LuN$_{5}$Si$_{3}$ displays an ML-estimated band gap of 4.30 eV.
CsAlCdSe$_{3}$ (Cmcm, #63) displays an ML-estimated band gap of 3.11 eV.
TbNdS$_{3}$ displays an ML-estimated band gap of 2.30 eV.
Cr$_{0.94}$Zn$_{0.06}$O displays an ML-estimated bulk modulus of 140 GPa.
Hf6Ni6N17 (I-43m) displays an ML-estimated Debye characteristic temperature of 420 K.
Ba3SnYb2Se8 displays an ML-estimated band gap of 1.35 eV.
Ba$_{5}$Tb$_{2}$Y$_{2}$Ta$_{2}$O$_{16}$ displays an ML-estimated static dielectric constant of 36.5.
YPdSi3 displays an ML-estimated Debye characteristic temperature of 460 K.